These calculated values have been blurred a little, so none is exact

Within approximate HSE, Y at the Hf position (Y(Hf)) in monoclinic hafnium oxide (No. 14) is found to have a (0/-) level relative to the valence band maximum of 0.09 eV.
Within approximate HSE, substitutional Ge neighboring a Li interstitial (Ge(Si)–Liᵢ) in silicon (Si) is found to have a binding energy Eb (Ge(Si)× + Liᵢ• -> (Ge(Si)–Liᵢ)•, positive means attraction) of 0.28 eV.
Within approximate HSE, W at the Hf position neighboring a vacancy on the O sublattice (W(Hf)–V(O)) in ordered Hf₀.₅Zr₀.₅O₂ (No. 7) (ordered alloy) (remark: some electrons of W_Hf–v_O(-3) may be the host's own; some electrons of W_Hf(-3) may be the host's own) is found to have a binding energy Eb (W(Hf)′′′ + V(O)× -> (W(Hf)–V(O))′′′, positive means attraction) of 1.88 eV.
B at the Si position neighboring Ge at the Si position (B(Si)–Ge(Si)) in 4H-silicon carbide was studied in approximate HSE, where its binding energy Eb (B(Si)× + Ge(Si)× -> (B(Si)–Ge(Si))×, positive means attraction) equals -0.04 eV.
P at the Si position neighboring a Si-on-N antisite defect (P(Si)–Si(N)) in beta-silicon nitride was studied in approximate HSE (remark: P_Si–Si_N(-2) can rearrange into a lower defect; some electrons of P_Si–Si_N(-3) may be the host's own; P_Si–Si_N can rearrange into a lower defect), where its (2-/3-) level relative to the valence band maximum equals 5.31 eV.
Within approximate HSE, C at the N position neighboring an O-on-N antisite defect (C(N)–O(N)) in disilicon dinitride oxide (Si₂N₂O) (No. 36) is found to have a binding energy Eb (C(N)′ + O(N)′ -> (C(N)–O(N))′′, positive means attraction) of -0.5 eV.
Within approximate HSE, C at the O position neighboring C at the O position (C(O)–C(O)) in alpha-alumina (No. 167) (remark: a level of C_O–C_O may be missing) is found to have a binding energy Eb (C(O)′ + C(O)× -> (C(O)–C(O))′, positive means attraction) of 2.73 eV.
Within approximate HSE, Nb on Sn's site next to a vacancy of Sn in rutile SnO2 (P42/mnm) (remark: Nb_Sn–v_Sn(+1) can rearrange into a lower defect; the host may rearrange around Nb_Sn–v_Sn(+1); the host may rearrange around Nb_Sn–v_Sn(0); Nb_Sn–v_Sn can rearrange into a lower defect) is found to have a (+/0) level relative to the valence band maximum of 0.68 eV.